Machine-learning estimates, not calculations

I41/amd LuVO4(110) on Fm-3m LiH(100)
functional: estimated r2SCAN+rVV10
ideal work of separation: 0.4 J/m²

film of tetragonal Ni3P(110) on tetragonal TiAlN2(001) [rock salt (100)]
functional: estimated r2SCAN+rVV10
ideal work of separation: 3.1 J/m²